Learned estimates of DFT results for real and hypothetical materials.

With ML-r²SCAN with HSE06 band edges, we obtain for NbRh3 on top of ZnO (000-1) (remark: this method failed a lab check) an n-type barrier height of 0.11 eV.
Calculations on Ti2Pd on top of Si (111), with Au segregated at the interface with ML-r²SCAN with HSE06 band edges (remark: this method failed a lab check) yield an n-type barrier height of 0.38 eV.
With ML-r²SCAN with HSE06 band edges, we obtain for RhBi2 on top of CdS (10-10) (remark: this method failed a lab check) an n-type barrier height of 0.35 eV.
With ML-r²SCAN with HSE06 band edges, we obtain for YSn3 on H-terminated diamond(110) (remark: this method failed a lab check) an n-type barrier height of 4.85 eV.
With ML-r²SCAN with HSE06 band edges, we obtain for LaSe on top of CdTe (001) (remark: this method failed a lab check) an n-type barrier height of 0.22 eV.
With ML-r²SCAN with HSE06 band edges, we obtain for Nb5Si3 on top of AlSb (110) (remark: this method failed a lab check) an n-type barrier height of 0.85 eV.
With ML-r²SCAN with HSE06 band edges, we obtain for VCoSi on top of diamond (100) (remark: this method failed a lab check) an n-type barrier height of 4.00 eV.
Calculations on ZrB12 on top of BeTe (001) with ML-r²SCAN with HSE06 band edges (remark: this method failed a lab check) yield an n-type barrier height of 1.50 eV.
Calculations on NbPt2 on top of Si (111), with N segregated at the interface with ML-r²SCAN with HSE06 band edges (remark: this method failed a lab check) yield an n-type barrier height of 0.70 eV.
Calculations on HfW2 on top of Si (111), with Mg segregated at the interface with ML-r²SCAN with HSE06 band edges (remark: this method failed a lab check) yield an n-type barrier height of 0.36 eV.
With ML-r²SCAN with HSE06 band edges, we obtain for HfRu on Ge(001) (remark: this method failed a lab check) an n-type barrier height of 0.47 eV.
Calculations on RhPb on top of Si (110), with Ba segregated at the interface with ML-r²SCAN with HSE06 band edges (remark: this method failed a lab check) yield an n-type barrier height of 0.58 eV.
With ML-r²SCAN with HSE06 band edges, we obtain for ZrAg on top of BAs (110) (remark: this method failed a lab check) an n-type barrier height of 1.42 eV.
With ML-r²SCAN with HSE06 band edges, we obtain for Rh3Se8 on top of AlP (001) (remark: this method failed a lab check) an n-type barrier height of 0.77 eV.
With ML-r²SCAN with HSE06 band edges, we obtain for ReSi on 6H-SiC(000-1) (remark: this method failed a lab check) an n-type barrier height of 1.33 eV.
With ML-r²SCAN with HSE06 band edges, we obtain for ScNi2 on top of F-terminated diamond (110) (remark: this method failed a lab check) an n-type barrier height of 0.87 eV.
With ML-r²SCAN with HSE06 band edges, we obtain for Mo3Ga on top of AlSb (110) (remark: this method failed a lab check) an n-type barrier height of 0.87 eV.
Calculations on TiN on Si(110), with segregated C with ML-r²SCAN with HSE06 band edges (remark: this method failed a lab check) yield an n-type barrier height of 0.49 eV.
With ML-r²SCAN with HSE06 band edges, we obtain for TiH2 on AlSb(110) (remark: this method failed a lab check) an n-type barrier height of 0.78 eV.
With ML-r²SCAN with HSE06 band edges, we obtain for ZrNi3 on top of H-terminated diamond (111) (remark: this method failed a lab check) an n-type barrier height of 4.20 eV.
Calculations on Ni3Sn4 on top of SiGe (110) with ML-r²SCAN with HSE06 band edges (remark: this method failed a lab check) yield an n-type barrier height of 0.76 eV.
Calculations on Zr5Ge3 on top of CdZnTe2 (110) with ML-r²SCAN with HSE06 band edges (remark: this method failed a lab check) yield an n-type barrier height of 0.39 eV.
With ML-r²SCAN with HSE06 band edges, we obtain for ScPd on O-terminated diamond(111) (remark: this method failed a lab check) an n-type barrier height of 4.02 eV.
With ML-r²SCAN with HSE06 band edges, we obtain for LaGe on top of 4H-SiC (000-1) (remark: this method failed a lab check) an n-type barrier height of 2.21 eV.